Predictions of a model fitted to DFT for possibly hypothetical materials (not first-principles results):

ML-r2SCAN run on Mn [I-43m], dilute Si solute finished: impurity solution energy relative to its pure element = -0.95 eV
ML-r2SCAN+rVV10 run on Bi [R-3m], dilute Nb solute finished: impurity solution energy relative to its pure element = 2.59 eV